Approximate values from a learned model for materials that may not exist (not simulated directly)

CuCdAlS3 (C2221, orthorhombic), point defect V_S, under the most favorable growth conditions for the defect by ML-r2SCAN with HSE06 band edges (remark: further charges may be stable) → formation energy (EF = Eg/2) 1.9 eV
Sr2CaBN3 (P4/mmm, tetragonal), point defect P_Sr, under the most favorable growth conditions for the defect by ML-r2SCAN with HSE06 band edges (remark: further charges may be stable) → formation energy (EF = Eg/2) 2.4 eV
Ba2Sc2O5 (C2/m, monoclinic), point defect Mn_Sc, under the most favorable growth conditions for the defect by ML-r2SCAN with HSE06 band edges (remark: further charges may be stable) → formation energy (EF = Eg/2) 0.7 eV
BeHgSn2As4 (I-4, tetragonal), point defect Co_Be, under the most favorable growth conditions for the defect by ML-r2SCAN+rVV10 with HSE06 band edges (remark: further charges may be stable) → formation energy (EF = Eg/2) 1.0 eV
LiErTe2 (P-421m, tetragonal), point defect Er_Li, under the most favorable growth conditions for the defect by ML-r2SCAN+rVV10 with HSE06 band edges (remark: further charges may be stable) → formation energy (EF = Eg/2) -0.6 eV
tungsten(VI) oxide (P21/c, monoclinic), point defect Nb_W by an ML model of the study of a defect (r2SCAN, against HSE06's band edges) (remark: further charges may be stable) → formation energy of the defect with the Fermi level at mid-gap, under growth conditions that favour it 1.4 eV
Ba5P2O2 (Ima2), N on O's site by an ML model of the study of a defect (r2SCAN+rVV10, against HSE06's band edges, with one trapped carrier's self-interaction removed) (remark: further charges may be stable) → formation energy of the defect with the Fermi level at mid-gap, under growth conditions that favour it 1.1 eV
YF3 (Pnma), Pb on Y's site by an ML model of the study of a defect (r2SCAN, against HSE06's band edges, with one trapped carrier's self-interaction removed) (remark: further charges may be stable) → formation energy of the defect with the Fermi level at mid-gap, under growth conditions that favour it -0.3 eV
Cd7ZnTe8 (F-43m, cubic), point defect Ge_Te by an ML model of the study of a defect (r2SCAN+rVV10, against HSE06's band edges, with one trapped carrier's self-interaction removed) (remark: further charges may be stable) → formation energy of the defect with the Fermi level at mid-gap, under growth conditions that favour it 2.0 eV
K3Bi3TiS8 (R-3m, rhombohedral), point defect Ti_Bi, under the most favorable growth conditions for the defect by ML-r2SCAN with HSE06 band edges (remark: further charges may be stable) → formation energy (EF = Eg/2) 0.3 eV
Ba8Al10O5(BO3)12 (P-1), La on Ba's site, in the growth that favours it most by ML-r2SCAN with HSE06 band edges (remark: further charges may be stable) → formation energy (EF = Eg/2) -0.5 eV
K4BeAs2 (P31m, trigonal), point defect As_i, under the most favorable growth conditions for the defect by ML-r2SCAN+rVV10 with HSE06 band edges (remark: further charges may be stable) → formation energy (EF = Eg/2) 1.0 eV
GeAlSe (Pnna, orthorhombic), point defect F_Se, under the most favorable growth conditions for the defect by ML-r2SCAN+rVV10 with HSE06 band edges (remark: further charges may be stable) → formation energy (EF = Eg/2) 1.9 eV
Ba2Mg(RhO3)2 (P21, monoclinic), point defect V_O, under the most favorable growth conditions for the defect by ML-r2SCAN with HSE06 band edges (remark: further charges may be stable) → formation energy (EF = Eg/2) 1.4 eV
BaIn2Se4 (Fddd, orthorhombic), point defect V_In, under the most favorable growth conditions for the defect by ML-r2SCAN+rVV10 with HSE06 band edges (remark: further charges may be stable) → formation energy (EF = Eg/2) 1.9 eV
K4LaNp3O12 (C2/m, monoclinic), point defect K_La, under the most favorable growth conditions for the defect by ML-r2SCAN with HSE06 band edges (remark: further charges may be stable) → formation energy (EF = Eg/2) 0.9 eV
AgCdAlF6 (P-31c, trigonal), point defect Si_Al, under the most favorable growth conditions for the defect by ML-r2SCAN with HSE06 band edges (remark: further charges may be stable) → formation energy (EF = Eg/2) 1.5 eV
DyBi₂O₄I (P4/mmm), iron substitutional on dysprosium, at the allowed chemical potentials that minimize its formation energy by ML-r2SCAN with HSE06 band edges (remark: further charges may be stable) → formation energy (EF = Eg/2) 1.9 eV
Au3SnP7 (P21/m), Ag on P's site, in the growth that favours it most by ML-r2SCAN with HSE06 band edges (remark: further charges may be stable) → formation energy (EF = Eg/2) 1.7 eV
MgCdSe2 (P3m1, trigonal), point defect V_Mg, under the most favorable growth conditions for the defect by ML-r2SCAN+rVV10 with HSE06 band edges (remark: further charges may be stable) → formation energy (EF = Eg/2) 1.8 eV
Mg2TeSe (R3m, rhombohedral), point defect Li_Mg by an ML model of the study of a defect (r2SCAN+rVV10, against HSE06's band edges, with one trapped carrier's self-interaction removed) (remark: further charges may be stable) → formation energy of the defect with the Fermi level at mid-gap, under growth conditions that favour it 0.3 eV
barium oxide (Fm-3m, cubic), point defect H_i by an ML model of the study of a defect (r2SCAN, against HSE06's band edges) (remark: further charges may be stable) → formation energy of the defect with the Fermi level at mid-gap, under growth conditions that favour it 0.4 eV
Al2Ge2O7 (C2/c, monoclinic), point defect H_i by an ML model of the study of a defect (r2SCAN, against HSE06's band edges) (remark: further charges may be stable) → formation energy of the defect with the Fermi level at mid-gap, under growth conditions that favour it 0.4 eV
BaSrSi2N4 (C2/m, monoclinic), point defect N_i, under the most favorable growth conditions for the defect by ML-r2SCAN with HSE06 band edges (remark: further charges may be stable) → formation energy (EF = Eg/2) 3.4 eV
Sb2AsSe2 (C2/m, monoclinic), point defect V_Se, under the most favorable growth conditions for the defect by ML-r2SCAN+rVV10 with HSE06 band edges (remark: further charges may be stable) → formation energy (EF = Eg/2) 1.0 eV
MgGeTe2 (R-3m, rhombohedral), point defect B_Ge, under the most favorable growth conditions for the defect by ML-r2SCAN+rVV10 with HSE06 band edges (remark: further charges may be stable) → formation energy (EF = Eg/2) 1.6 eV
barium triselenide (P-421m, tetragonal), point defect N_Se, under the most favorable growth conditions for the defect by ML-r2SCAN+rVV10 with HSE06 band edges (remark: further charges may be stable) → formation energy (EF = Eg/2) 3.6 eV
zinc blende aluminum nitride, vanadium replacing Al by an ML model of the study of a defect (r2SCAN, against HSE06's band edges, with one trapped carrier's self-interaction removed) (remark: further charges may be stable) → formation energy of the defect with the Fermi level at mid-gap, under growth conditions that favour it 1.1 eV
La2TiS5 (Pnma, orthorhombic), point defect V_Ti, under the most favorable growth conditions for the defect by ML-r2SCAN with HSE06 band edges (remark: further charges may be stable) → formation energy (EF = Eg/2) 1.7 eV
Rb3CuS2 (R-3c, rhombohedral), point defect F_S, under the most favorable growth conditions for the defect by ML-r2SCAN+rVV10 with HSE06 band edges (remark: further charges may be stable) → formation energy (EF = Eg/2) 1.8 eV
BaHf2O5 (Cmcm, orthorhombic), point defect V_O, under the most favorable growth conditions for the defect by ML-r2SCAN with HSE06 band edges (remark: further charges may be stable) → formation energy (EF = Eg/2) -1.2 eV
In3AlAs4 (P-43m, cubic), point defect V_In, under the most favorable growth conditions for the defect by ML-r2SCAN+rVV10 with HSE06 band edges (remark: further charges may be stable) → formation energy (EF = Eg/2) 2.7 eV